Machine-learning estimates for real and hypothetical materials (not simulated directly):

C2H12I4MgN6 (#15)
functional: ML-r2SCAN+rVV10 shifted to the HSE06 gap
ideal solar conversion efficiency of a 0.5 micron thick PV cell without phonon-assisted absorption: 0.2 %

LaHF10Bi2 (#11)
functional: ML-r2SCAN shifted to the HSE06 gap
ideal solar conversion efficiency of a 0.5 micron thick PV cell without phonon-assisted absorption: 0.0 %